crystal & symmetry & system & method & remark & result \\
\hline
amorphous (SnO2)0.56(ZnO)0.23(GeO2)0.21 & - & - & ML-r2SCAN+rVV10 & a learned potential made the glass & per-atom formation energy -1.70 eV/atom \\
amorphous (ZrO2)0.49(HfO2)0.25(BaO)0.24(WO3)0.02 & - & - & ML-DFT-r2SCAN & a learned potential made the glass & low-frequency dielectric constant 18.5 \\
Zn8Se7S & F-43m & Li on Zn's site & ML-r2SCAN with HSE06 band edges & further charges may be stable & acceptor ionization energy (-1/0) 0.12 eV \\
HfN(100) (Fm-3m) on a TiAl3(112) (I4/mmm) substrate & - & - & ML-r2SCAN+rVV10 & this method failed a lab check & work of separation 2.30 J m-2 \\
AlF3(01-12) (R-3c)/Ca3GeO(121) (Imma) stack & - & - & ML-r2SCAN+rVV10 with HSE06 band edges & - & ΔEv (AlF3 relative to Ca3GeO) -7.25 eV \\
amorphous Sb22Ti6Te65S7 & - & - & ML-r2SCAN+D3 & a learned potential made the glass & ΔE_form -0.06 eV/atom \\
C18H16Cl2N2O2 & P-1 & - & ML-r2SCAN+rVV10 & - & bulk modulus 13.2 GPa \\
I-42m V3S(100) on R-3m KErS2(10-14), fit 2 & - & - & ML-r2SCAN+rVV10 with HSE06 band edges & this method failed a lab check; 4f levels left out & Schottky barrier Φn 0.64 eV \\
LiMgNbO4 & P4122, No. 91 & T/K = 300 & ML-DFT-r2SCAN & - & isotopically pure lattice thermal conductivity 5.9 W/m·K \\
Be3B6N2O4 & I-42m, No. 121 & (102) slab & ML-DFT-r2SCAN & - & IP 4.76 eV \\
amorphous (ZnO)0.6(HfO2)0.31(MgO)0.09 & - & - & ML-DFT-r2SCAN & a learned potential made the glass & low-frequency dielectric constant 15.3 \\
amorphous Ge5As37Se58 (at.%) & - & - & ML-DFT-r2SCAN & a learned potential made the glass & low-frequency dielectric constant 10.6 \\
crystalline CuPt on an amorphous ZrO2 substrate, interfacial oxygen 4.5 nm⁻² & - & - & ML-DFT-r2SCAN & a learned potential made the glass; this method failed a lab check & eWF 5.80 eV \\
MnScF5 & Cmcm, No. 63 & neutral Mn vacancy defect, Mn-rich & ML-r2SCAN+U & - & E_form 6.02 eV \\
β-AlxIn1−xGaO3 (x = 0.75)/β-(AlxGa1−x)2O3 (x = 0.75) heterostructure, (001) orientation, at the in-plane lattice constant of β-Al1.25In0.5Ga0.25O3 & - & - & an ML model of a dielectric-dependent hybrid+SOC & this method failed a lab check & ΔEc (β-Al1.5Ga0.5O3 relative to β-Al0.75In0.25GaO3) 0.80 eV \\
CaHgZn2Te4 & I-42m, No. 121 & - & ML-HSE06 with spin-orbit coupling where it matters, over all directions & - & conduction-band effective mass 0.161 m₀ \\